Surrogate-model predictions

crystal, theory, remark, work of separation [J/m²]
Pd₇Se₄(100) deposited on Bi₂GeO₅(100), ML-estimated r2SCAN+rVV10, this method failed a lab check: work of separation, 0.9